# Machine-learning estimates

film of V₅Si₃ (100) on InNbO₄ (010) | ML-r²SCAN+rVV10 with HSE06 band edges (remark: this method failed a lab check) | E_c − E_F at the interface: 0.8 eV